Properties predicted by machine learning for materials that may not exist (not simulated directly).

[ML-r²SCAN] Ca5Lu2P6 (space group Pbam): clamped-ion dielectric permittivity ε(∞) = 8.9
[ML-r²SCAN] Na6Ca3Ta2V4O21 (space group P-1): hole eff. mass = 13.5 m_0
[ML-DD-RSH-CAM] Cd3ZnTe4 (space group P-43m), lithium incorporated on the zinc sublattice (remark: further charges may be stable): (1-/0) thermodynamic transition level above the valence band edge = 0.06 eV
[ML-r²SCAN+rVV10] PbZr3O8 (space group P-3m1): shear modulus of elasticity = 60 GPa